Machine-learning estimates, not calculations

According to ML-predicted r2SCAN+rVV10, B2 ErMg(110) on a cubic LaSn3(110) substrate has a work of separation of 2.06 J/m².
At the ML-predicted r2SCAN+rVV10 level, hexagonal PtSb(10-10) on a trigonal Co2AlSi2(0001) substrate shows a work of separation of 1.48 J/m².
At the ML-predicted r2SCAN+rVV10 level, B27-TiB(001) on a fcc Th(110) substrate shows a work of separation of 3.53 J/m².
According to ML-predicted r2SCAN+rVV10, C49 ZrSi2(001) on a monoclinic In2Ge2O7(110) substrate (remark: this method failed a lab check: work of separation) has a work of separation of 1.9 J/m².
At the ML-predicted r2SCAN+rVV10 level, Pnma HfSi(210) on F-43m BN(100) (remark: this method failed a lab check: work of separation) shows a work of separation of 2.31 J/m².
According to ML-predicted r2SCAN+rVV10, cubic YSe(100) on a fcc Ag(111) substrate has a work of separation of 1.24 J/m².
According to ML-predicted r2SCAN+rVV10, the HfSi(111) (FeB type)–K(110) interface (remark: this method has passed no lab check, and failed one on pairs that react) has a work of separation of 0.89 J/m².
At the ML-predicted r2SCAN+rVV10 level, rhombohedral PdCoO2(0001) on an orthorhombic Cu2SnTe3(121) substrate shows a work of separation of 2.78 J/m².
According to ML-predicted r2SCAN+rVV10, rhombohedral ZnGeO3(0001) on a rhombohedral IrF3(0001) substrate has a work of separation of 2.15 J/m².
According to ML-predicted r2SCAN+rVV10, cubic HfO2(110) on a cubic Sc4C3(110) substrate has a work of separation of 3.62 J/m².
At the ML-predicted r2SCAN+rVV10 level, perovskite Ti3AlC(100) on an orthorhombic TiGe2(001) substrate shows a work of separation of 3.38 J/m².
At the ML-predicted r2SCAN+rVV10 level, δ-Ni2Si(001) on a cubic ScAl3(110) substrate shows a work of separation of 3.54 J/m².
At the ML-predicted r2SCAN+rVV10 level, monoclinic TaSb2(20-1) on a TiSi2(010) (Cmcm) substrate shows a work of separation of 2.11 J/m².
According to ML-predicted r2SCAN+rVV10, β-Mo2N(100) on a rhombohedral Fe2O3(01-12) substrate (remark: this method failed a lab check: work of separation) has a work of separation of 1.83 J/m².
At the ML-predicted r2SCAN+rVV10 level, the LaScO3(010) (orthorhombic perovskite type)–Ni(111) interface (remark: this method failed a lab check: a work of adhesion's change between two substrates) shows a work of separation of 1.44 J/m².
According to ML-predicted r2SCAN+rVV10, P21/c Ca3WO6(001) on Pm-3m RbGeI3(110) has a work of separation of 0.27 J/m².
According to ML-predicted r2SCAN+rVV10, the Ru-ended RuSi(111) (caesium chloride type)–Ti(0001) interface (remark: this method has passed no lab check, and failed one on pairs that react) has a work of separation of 5.08 J/m².
According to ML-predicted r2SCAN+rVV10, hexagonal C(0001) on a zinc-blende AlSb(111)A substrate (remark: this method failed a lab check: work of separation) has a work of separation of 0.28 J/m².
According to ML-predicted r2SCAN+rVV10, zinc-blende AlSb(111)B on a tetragonal BaSe3(100) substrate has a work of separation of 1.12 J/m².
According to ML-predicted r2SCAN+rVV10, the Si-ended Mo3Si(110) (A15 type)–Fe(110) interface (remark: this method has passed no lab check, and failed one on pairs that react) has a work of separation of 4.16 J/m².
At the ML-predicted r2SCAN+rVV10 level, tetragonal WSi2(110) on a monoclinic As2Te3(001) substrate (remark: this method failed a lab check: work of separation) shows a work of separation of 1.43 J/m².
According to ML-predicted r2SCAN+rVV10, cubic Co2MnSi(211) on an orthorhombic GeS(100) substrate (remark: this method failed a lab check: work of separation) has a work of separation of 1.46 J/m².
At the ML-predicted r2SCAN+rVV10 level, Fd-3m Ti2C(111) on I4/mmm Ca4P2O(001) (remark: this method failed a lab check: work of separation) shows a work of separation of 1.47 J/m².
At the ML-predicted r2SCAN+rVV10 level, orthorhombic NiSi(001) on a trigonal La2O3(0001) substrate (remark: this method failed a lab check: work of separation) shows a work of separation of 1.72 J/m².